Estimates, from a fitted model

For each compound: ML-estimated thermal conductivity k [W/(m K)]; ML-estimated modulus of compression [GPa]; ML-estimated melting temperature T_m [K]; ML-estimated formation enthalpy [eV/atom]; ML-estimated Debye temperature θ_D [K]
YErYbLuGe4O14 = 3.20 147 1978 -2.9 436
Na3MnBe2Sb3 = 3.22 33.3 1048 -0.32 237
InSnP7Au6 = 1.93 92 963 -0.12 221
Cd0.34Mn0.66Te = 1.73 37.0 1253 -0.51 163
Li3Mg3GaP4 = 5.2 54 1470 -0.80 479
BaGa2GeTe0.48Se5.52 = 0.61 35.2 1137 -1.0 206
Lu4ZrO8 = 2.57 162 2747 -3.9 416
Sm3SbO7 = 1.69 155 2291 -3.2 449